Neural-network predictions for known or invented materials:

The (20-1) surface plane of MoLa2O6 in C2/c, monoclinic was studied in ML-DFT (r2SCAN), where its energy of occupied surface states above the valence band maximum equals 0.23 eV.
The (2-1-14) surface plane of gallium(III) selenide in P-31c, trigonal was studied in ML-DFT (r2SCAN), where its energy of occupied surface states above the valence band maximum equals 0.19 eV.
Within ML-DFT (r2SCAN), the (101) surface of Mg2OSe in Pmmn is found to have an energy of occupied surface states above the valence band maximum of 0.23 eV.
Within ML-DFT (r2SCAN), the (100) surface plane of Mo2Sc7Gd7P2O28 in Pnma, orthorhombic is found to have an energy of occupied surface states above the valence band maximum of 0.28 eV.
Within ML-DFT (r2SCAN), the (001) surface plane of ScCaS2F in P4/nmm, tetragonal is found to have an energy of occupied surface states above the valence band maximum of 0.16 eV.
The (100) surface plane of LiScSe2O8 in I-4, tetragonal was studied in ML-DFT (r2SCAN), where its energy of occupied surface states above the valence band maximum equals 0.51 eV.
Within ML-DFT (r2SCAN), the (20-1) surface plane of SnAl4F8 in C2/m, monoclinic is found to have an energy of occupied surface states above the valence band maximum of 0.25 eV.
Within ML-DFT (r2SCAN), the (10-1) surface of Ba5Sc2In2O10F2 in C2/c is found to have an energy of occupied surface states above the valence band maximum of 0.23 eV.
Within ML-DFT (r2SCAN), the (10-10) surface plane of AlMnLa3Te7 in P63, hexagonal is found to have an energy of occupied surface states above the valence band maximum of 0.20 eV.
The (331) surface of Cs2TiF6 in Fm-3m was studied in ML-DFT (r2SCAN), where its energy of occupied surface states above the valence band maximum equals 0.29 eV.
The (010) surface plane of magnesium metaborate in C2/c, monoclinic was studied in ML-DFT (r2SCAN), where its energy of occupied surface states above the valence band maximum equals 0.6 eV.
The (001) surface of MgGa2SiO6 in P-1 was studied in ML-r²SCAN+U, where its energy of occupied surface states above the valence band maximum equals 0.54 eV.